Estimated by a model fitted to DFT

Crystal	Functional	Remark	Work of separation [J/m²]
cubic BaZrO3 (110)/orthorhombic GdAlO3 (100) junction	ML-r2SCAN+rVV10	-	1.79
monoclinic Nb6C5 (110)/cubic GaAs (111)B junction	ML-r2SCAN+rVV10	this method failed a lab check: work of separation	2.45
cubic CaO (100)/cubic Mg3NF3 (100) junction	ML-r2SCAN+rVV10	-	0.66
tetragonal Mo5Si3 (100)/hexagonal close-packed Os (0001) junction	ML-r2SCAN+rVV10	-	4.93